* (20-1)-oriented Sr₂Pr₂O₂Te₃ surface (C2/m): ML-r²SCAN+rVV10 (remark: 4f levels left out) ionization potential 5.01 eV
* (0001)-oriented Ba₂SrB₆O₁₂ surface (R-3): ML-DFT-r2SCAN ionization potential 5.35 eV
* (010)-oriented ZnSiAsSb surface (Cc): ML-r²SCAN+rVV10 ionization potential 5.01 eV
* NaBiS2 (Fd-3m), (111) surface: ML-DFT-r2SCAN ionization potential 4.15 eV
* (10-10)-oriented BeZn₂Cd₄Te₇ surface (P3): ML-r²SCAN+rVV10 ionization potential 5.46 eV
* (010)-oriented CdInSbSe surface (Pmn2₁): ML-DFT-r2SCAN ionization potential 4.97 eV
* (0001)-oriented Y₁₄Ti₁₂O₄₅ surface (P312): ML-DFT-r2SCAN ionization potential 6.28 eV
* Pr2TiSO8 (Pnma), (100) surface: ML-DFT-r2SCAN (remark: 4f levels left out) ionization potential 6.87 eV
* Ge3Te2Se (Pmmn), (011) surface: ML-r²SCAN+rVV10 ionization potential 4.67 eV
* (0001)-oriented RbNdSe₂ surface (R-3m): ML-DFT-r2SCAN (remark: 4f levels left out) ionization potential 1.98 eV
* Li2MgSc2Te5 (C2/m), (201) surface: ML-r²SCAN+rVV10 ionization potential 5.07 eV
* Fe9O10 (P-1), (001) surface: ML-r²SCAN+U ionization potential 4.48 eV
* (110)-oriented ZnBe(SeO₄)₂ surface (P-4): ML-DFT-r2SCAN ionization potential 8.77 eV
* (100)-oriented Ag₂ZnCeO₄ surface (Fmm2): ML-DFT-r2SCAN ionization potential 5.32 eV
* V9In2Ag9O30 (P-421c), (100) surface: ML-DFT-r2SCAN ionization potential 6.17 eV
* Rb2Sc3BiMoO10 (Ia-3), (111) surface: ML-r²SCAN+rVV10 ionization potential 4.71 eV